Estimates, from a fitted model

Columns: ML-estimated bulk modulus [GPa]; ML-estimated formation enthalpy [eV/atom]; ML-estimated Debye temperature [K]; ML-estimated highest zone-centre phonon frequency [cm-1]; ML-estimated modulus of rigidity [GPa]
MgZrNbHf = 90, -0.04, 242, 263, 36
Fe₀.₈Mn₀.₂ = 140, 0.01, 439, 295, 80
V₂Yb₃C₅ (R3̄m) = 170, -0.47, 402, 802, 80
Ag₃SbSe₄ (Pmn2₁) = 39, -0.15, 156, 234, 11
Cu2Rh2O7 = 190, -0.73, 441, 662, 66
KHfS2O8 = 32, -2.31, 330, 1234, 24
HoAlSi = 90, -0.64, 404, 384, 62
Zr₂CGe = 170, -0.96, 471, 556, 90
MnBi₂O₉Sb₂ (Cmc2₁) = 110, -1.59, 368, 775, 62
Sm₁.₉₆Bi₀.₀₄Pt₂O₇ = 210, -2.17, 401, 666, 80
BiTeAsS₂ (R3̄m) = 42, -0.21, 196, 278, 21
Ru₃Ga₄Li₆O₁₅ = 120, -1.93, 499, 723, 57
AlVZnPbO7 = 90, -2.11, 368, 943, 39
C2Al3 (Cmce) = 170, -0.29, 812, 818, 110
EuFe₂Al₁₀ = 100, -0.31, 443, 409, 60
W2Al2N = 230, -0.39, 375, 646, 110